A fitted model's guesses for known or invented materials (not calculations):

When LaNi2Nb2 (space group P4_2/nnm, No. 134) is calculated with ML-r²SCAN, the lattice vibrational free energy at 100 K is 23.1 meV/atom.